# A fitted model's guesses for known or invented materials

[ML-r2SCAN meta-GGA] HfO2–CaBe interface (remark: a learned potential made the glass): unrelaxed work of separation = 2.90 J/m²
[ML-r2SCAN meta-GGA] ZrO2–largely disordered Hf3Ca interface (remark: a learned potential made the glass): unrelaxed work of separation = 4.75 J/m²
[ML-r2SCAN meta-GGA] SiO2–Pt3Ta interface (remark: a learned potential made the glass): unrelaxed work of separation = 0.63 J/m²
[ML-r2SCAN meta-GGA] crystalline MoTiC2 on amorphous ZrO2 with 7 O/nm² between them (remark: a learned potential made the glass): unrelaxed work of separation = 3.18 J/m²